Estimates for ideal, clean interfaces

Crystal & Functional & Remark & Result \\
\hline
tetragonal TaRu(111)/hexagonal LaZn5(10-10) & ML-estimated r2SCAN+rVV10 & - & work of separation per unit area 3.91 J m⁻² \\
t-HfO2(101)/trigonal Ge2Sb2Te5(0001) & ML-estimated r2SCAN+rVV10 & - & work of separation per unit area 0.38 J m⁻² \\
Pm-3m NiAl(110) on Pm-3m TaIr3(111) & ML-estimated r2SCAN+rVV10 & - & work of separation per unit area 4.24 J m⁻² \\
Mn5Si3-type Ti5Si3(0001)/cubic PbS(111) & ML-estimated r2SCAN+rVV10 & this method failed a lab check: work of separation & work of separation per unit area 2.4 J m⁻² \\
orthorhombic Nb3B4(101)/FeSi-type PdGa(110) & ML-estimated r2SCAN+rVV10 & - & work of separation per unit area 3.37 J m⁻² \\
cubic ThN(100)/trigonal Co2AlSi2(01-11) & ML-estimated r2SCAN+rVV10 & - & work of separation per unit area 2.3 J m⁻² \\
cubic LaPd3(111)/4H SiC(0001)A & ML-estimated r2SCAN+rVV10 & this method failed a lab check: work of separation & work of separation per unit area 4.07 J m⁻² \\
cubic TiCoSb(110)/cubic BaSnO3(110) & ML-estimated r2SCAN+rVV10 & - & work of separation per unit area 2.51 J m⁻² \\
P-6m2 WC(10-10) on F-43m ZnSe(110) & ML-estimated r2SCAN+rVV10 & this method failed a lab check: work of separation & work of separation per unit area 0.88 J m⁻² \\
Fm-3m AcH2(111) on Pm-3n V3Si(111) & ML-estimated r2SCAN+rVV10 & - & work of separation per unit area 1.95 J m⁻² \\
tetragonal NbAs(001)/MgCu2-type YNi2(100) & ML-estimated r2SCAN+rVV10 & - & work of separation per unit area 3.78 J m⁻² \\
hexagonal MoTe2(0001)/rhombohedral KHoS2(10-11) & ML-estimated r2SCAN+rVV10 & - & work of separation per unit area 0.22 J m⁻² \\
marcasite-type NiSb2(010)/tetragonal MnPd(110) & ML-estimated r2SCAN+rVV10 & - & work of separation per unit area 2.11 J m⁻² \\
I4/mmm Gd2BiO2(103) on P42/mnm Ti2N(210) & ML-estimated r2SCAN+rVV10 & - & work of separation per unit area 2.72 J m⁻² \\
interface between Sn(100) and LiCl(001) (rock salt type) & ML-estimated r2SCAN+rVV10 & this method failed a lab check: a work of adhesion's change between two substrates & interface separation energy 0.28 J m⁻² \\
Fm-3m Pt(100) on Pmn21 Cu2HgSiSe4(010) & ML-estimated r2SCAN+rVV10 & this method failed a lab check: work of separation & work of separation per unit area 1.96 J m⁻² \\
Fd-3m MgSc2S4(100) on R-3m RbNdO2(10-14) & ML-estimated r2SCAN+rVV10 & - & work of separation per unit area 1.1 J m⁻² \\
body-centered cubic V(110)/palmierite-type Sr3V2O8(0001) & ML-estimated r2SCAN+rVV10 & this method failed a lab check: work of separation & work of separation per unit area 1.34 J m⁻² \\
P21/c Co2Al9(001) on P-3m1 Mg3Sb2(10-11) & ML-estimated r2SCAN+rVV10 & this method failed a lab check: work of separation & work of separation per unit area 1.16 J m⁻² \\
tetragonal ZrH2(101)/face-centered cubic Pb(100) & ML-estimated r2SCAN+rVV10 & - & work of separation per unit area 1.25 J m⁻² \\
γ-Ni(100)/orthorhombic Ru2Si(100) & ML-estimated r2SCAN+rVV10 & - & work of separation per unit area 4.44 J m⁻² \\
cubic CsBr(100)/cubic GaSb(100) & ML-estimated r2SCAN+rVV10 & - & work of separation per unit area 0.63 J m⁻² \\
monoclinic HgCdO2(11-1)/cubic BaSnO3(100) & ML-estimated r2SCAN+rVV10 & - & work of separation per unit area 1.03 J m⁻² \\
Fm-3m TaC(100) on P42/mnm MnO2(101) & ML-estimated r2SCAN+rVV10 & this method failed a lab check: work of separation & work of separation per unit area 2.28 J m⁻² \\
hexagonal AlB2(0001)/tetragonal CuAl2(101) & ML-estimated r2SCAN+rVV10 & - & work of separation per unit area 2.39 J m⁻² \\
rhombohedral Ni3Se2(10-11)/cubic ScAl3(111) & ML-estimated r2SCAN+rVV10 & - & work of separation per unit area 1.86 J m⁻² \\
tetragonal CrO2(101)/loellingite FeAs2(010) & ML-estimated r2SCAN+rVV10 & this method failed a lab check: work of separation & work of separation per unit area 1.27 J m⁻² \\
CaF2-type NiSi2(110)/hexagonal Hf(0001) & ML-estimated r2SCAN+rVV10 & - & work of separation per unit area 3.82 J m⁻² \\
P63/mmc Ti3SiC2(0001) on I41/amd TaBO4(110) & ML-estimated r2SCAN+rVV10 & this method failed a lab check: work of separation & work of separation per unit area 3.59 J m⁻² \\
hexagonal Cr2AlC(0001)/tetragonal Mo2N(101) & ML-estimated r2SCAN+rVV10 & - & work of separation per unit area 5.27 J m⁻² \\
cubic YH2(111)/trigonal Ge2As2Te5(0001) & ML-estimated r2SCAN+rVV10 & this method failed a lab check: work of separation & work of separation per unit area 1.06 J m⁻² \\
interface between Hf(0001) and ThO2(111) (fluorite type) & ML-estimated r2SCAN+rVV10 & this method failed a lab check: a work of adhesion's change between two substrates & interface separation energy 1.64 J m⁻² \\